Machine-learning estimates, not calculations

{"compound": "sphalerite ZnTe", "system": "Ti_Zn–Cu_Zn", "method": "ML-estimated HSE06", "remark": "shallow levels aren't counted", "charge-state transition level (+1/0) referenced to the VBM [eV]": 0.69}
{"compound": "WS2", "space_group": "P63/mmc", "system": "Be migration by the interstitial mechanism, bulk 2H, charge +2", "method": "estimated HSE06", "migration barrier [eV]": 0.66}
{"compound": "alpha-quartz SiO₂", "space_group": "No. 154", "system": "Cᵢ–N_O", "method": "ML-predicted HSE06", "remark": "shallow levels aren't counted", "charge-state transition level (+2/+1) referenced to the VBM [eV]": 0.64}
{"compound": "monoclinic ZrO2", "space_group": "P21/c", "system": "Li on Zr's site next to interstitial N", "method": "estimated HSE06", "remark": "shallow levels aren't counted", "charge-state transition level (+2/0) under the CBM [eV]": 3.95}